# Learned estimates of DFT results for known or invented materials (not simulated directly)

| compound | space group | case | theory | surface energy [J/m²] |
|---|---|---|---|---|
| GdB3O6 (001) | P21/c | - | ML-r²SCAN+rVV10 | 0.97 |
| Ba3BPS7 | Pnma | (011) surface | ML-r²SCAN+rVV10 | 0.45 |